# Machine-learning estimates (not simulated directly)

With ML-r²SCAN+rVV10, we obtain for Ti$_2$CrTe$_6$ (C2/m) a bulk modulus of 30.7 GPa.